Surrogate-model predictions

Task: estimate the ML-r²SCAN+rVV10 result for L12 VIr3 (111) on top of cubic LuPd (110).
Answer: work of separation 4.08 J/m²

Task: estimate the ML-r²SCAN+rVV10 result for I4/mmm La2BiO2(103) on Fm-3m Ca(100).
Answer: work of separation 1.27 J/m²

Q: What does ML-r²SCAN+rVV10 give for hexagonal nickel nitride (11-21) on top of hexagonal tungsten carbide (10-10)?
A: The work of separation is 4.12 J/m².

Task: estimate the ML-r²SCAN+rVV10 result for Pm-3m YbHg(110) on Pmmn Cu3Ge(001).
Answer: work of separation 2.29 J/m²

Q: What does ML-r²SCAN+rVV10 give for rhombohedral SrSn2As2 (0001) on top of orthorhombic SrCaSi (001) (remark: this method failed a lab check: work of separation)?
A: The work of separation is 0.85 J/m².

Q: What does ML-r²SCAN+rVV10 give for Pnma Pt3Ge2(001) on Pm-3m ScRh3(100)?
A: The work of separation is 3.62 J/m².

Q: What does ML-r²SCAN+rVV10 give for orthorhombic SrNbO3 (100) on top of orthorhombic Nb3B4 (001)?
A: The work of separation is 2.94 J/m².

Task: estimate the ML-r²SCAN+rVV10 result for cubic TbHg (110) on top of tetragonal Si3Ge (110) [diamond structure (100)] (remark: this method failed a lab check: work of separation).
Answer: work of separation 2.31 J/m²

Task: estimate the ML-r²SCAN+rVV10 result for rhombohedral RbTbS2 (10-14) on top of M'-GdTaO4 (001).
Answer: work of separation 0.75 J/m²

Task: estimate the ML-r²SCAN+rVV10 result for P63/mmc Hf3Al3C5(0001) on I4/mmm Gd2BiO2(101).
Answer: work of separation 1.97 J/m²

Task: estimate the ML-r²SCAN+rVV10 result for Pna21 CdP2(010) on P21/m ZrS3(001).
Answer: work of separation 0.34 J/m²

Q: What does ML-r²SCAN+rVV10 give for Pm-3m MgAg(111) on P-3m1 CaZn2As2(10-11) (remark: this method failed a lab check: work of separation)?
A: The work of separation is 1.14 J/m².